Estimated by a model fitted to DFT

compound	functional	remark	work of separation [J/m²]
P-6m2 MoP(0001) on F-43m CdS(111)A	ML-estimated r²SCAN+rVV10	this method failed a lab check: work of separation	2.45
tetragonal InGaSb2 (001) [zincblende (100)]/rhombohedral NaRhO2 (10-14)	ML-estimated r²SCAN+rVV10	-	1.29
tetragonal FePt (101)/tetragonal Pt3Ge (101)	ML-estimated r²SCAN+rVV10	-	3.54
hexagonal YB2 (10-11)/tetragonal Zr9S2 (001)	ML-estimated r²SCAN+rVV10	-	2.93
I4/mmm In(001) on R-3c GaBO3(10-11)	ML-estimated r²SCAN+rVV10	this method failed a lab check: work of separation	0.92
P63/mmc Cd(0001) on Fd-3m LaRu2(111)	ML-estimated r²SCAN+rVV10	-	1.98
Fm-3m YH2(111) on F-43m ScNiBi(110)	ML-estimated r²SCAN+rVV10	this method failed a lab check: work of separation	1.56
cubic V3Si (100)/tetragonal ScVO4 (110)	ML-estimated r²SCAN+rVV10	this method failed a lab check: work of separation	2.33
Pnma Cr3C2(100) on Pm-3m NiAl(110)	ML-estimated r²SCAN+rVV10	-	3.72
Im-3m W(110) on Pm-3m Na3OCl(110)	ML-estimated r²SCAN+rVV10	this method failed a lab check: work of separation	0.47
RuAl(110) on Mo2N(100) (anti-anatase structure)	ML-estimated r²SCAN+rVV10	this method has passed no lab check, and failed one on pairs that react	3.83
P63/mmc BN(0001) on Immm CsS(011)	ML-estimated r²SCAN+rVV10	-	0.25